* tetragonal Ta₂B(101)/tetragonal Ba₂ZrO₄(001) interface: ML-r²SCAN+rVV10 with HSE06 band edges (remark: this method failed a lab check) electron barrier 0.39 eV
* Pm-3m PrMg(100) on Pnma PbBr2(001): ML-r²SCAN+rVV10 with HSE06 band edges (remark: this method failed a lab check; 4f levels left out) electron barrier 0.50 eV
* fcc Ag(100)/trigonal Pd₃P₂S₈(0001) interface: ML-r²SCAN+rVV10 with HSE06 band edges (remark: this method failed a lab check) electron barrier 0.42 eV
* Heusler Co₂MnGe(100)/monoclinic Al₂O₃(100) interface: ML-r²SCAN+rVV10 with HSE06 band edges (remark: this method failed a lab check) electron barrier 1.85 eV